We used a machine-learned model to estimate what the named method would give for every value below; these are not calculations or measurements. Some random noise has been added.

Next is an extra Co atom between lattice sites placed at the Sc5Sn3 (relaxed from COD 8104090)-on-Si(001) interface (remark: an idealized interface), where estimated r2SCAN puts the segregation energy per dopant atom at -1.9 eV.
In the estimated HSE06 description of an interstitial Ta atom captured by the N monovacancy in bulk hexagonal BN, the pair binding energy (neutral charge states, negative if unbound) is 3.4 eV.
Modelling the Ag_Zn substitutional defect as a nearest neighbour of the Mo_i defect in zinc-blende ZnSe with estimated HSE06, one finds that the pair stabilization energy (energy saved by combining two neutral defects into a neutral complex) is about 3.2 eV.
When the first-neighbour pair formed by vanadium on the Ge sublattice and a substitutional Si atom in Ge (Fd-3m) is treated with estimated HSE06, the pair binding energy (neutral charge states, negative if unbound) is 0.2 eV.
Estimated r2SCAN | a single Ru interstitial at the plane of contact between Sn and Si(111) (remark: an idealized interface) | segregation energy (minimum dopant energy over interface sites minus its energy within the semiconductor) | about -1.4 eV
Going by estimated r2SCAN, the segregation energy (best interface site versus semiconductor bulk, negative values favour pile-up) for an interstitial Pd atom at the Ni3B/Si(110) interface (remark: an idealized interface) should be about -1.4 eV.
For Ga substituting for Ge adjacent to Ba at a site normally held by Ge in germanium, the estimated HSE06 defect-pair binding energy (all species neutral, positive for attraction) is 0.62 eV.
The segregation energy (final minus initial energy as the dopant leaves the semiconductor interior for the best interface site) obtained with estimated r2SCAN for B at an interstitial site at the junction of Pd5In3 and Ge(001) (remark: an idealized interface) is about -2.2 eV.
Our estimated HSE06 estimate of the binding energy (cost of moving the two defects far apart, all species neutral) for an interstitial Zn atom and an interstitial Cl atom side by side in germanium is 1.0 eV.
The entry for Mo at an interstitial site at the Cd/Si(111) interface (remark: an idealized interface) records the estimated r2SCAN segregation energy as -0.96 eV.
Here the minimum segregation energy (interface minus semiconductor interior, at the most favourable site) for the N interstitial sitting between the TaS2 film and the Si(001) surface (remark: an idealized interface) is given by estimated r2SCAN as -0.4 eV.
We consider Sn(100)/B-ended ScB2(0001) (aluminium diboride structure) with 3.6 atoms of C per square nanometre between film and substrate (remark: this method has passed no lab check, and failed one on pairs that react), for which the estimated r2SCAN+rVV10 relaxed work of adhesion is 1.40 J/m2.
Note that the estimated HSE06 binding energy (cost of moving the two defects far apart, all species neutral) for S occupying one Se site with the Sc_W substitutional defect as its nearest neighbour in monolayer WSe2 is about 0.4 eV.
For Se on the As sublattice next to one Cr atom in place of a host Ga atom in GaAs (F-43m) (remark: all defects neutral), the pair binding energy at the estimated HSE06 level of theory is about 0.93 eV.
The estimated HSE06 data give the binding energy (energy released when two neutral defects form a neutral pair) for wurtzite AlN with Sb at a site normally held by Al sitting right next to one Na atom in place of a host Al atom as 5.40 eV.
For substitutional C where TiN (rock salt) meets Si(001) (remark: an idealized interface), the estimated r2SCAN interface segregation energy is -1.05 eV.
